crystal  space group  theory  electronic part of the relative permittivity (ε_el)
Ca2La2O5  P-1  ML-HSE06 hybrid DFT  3.70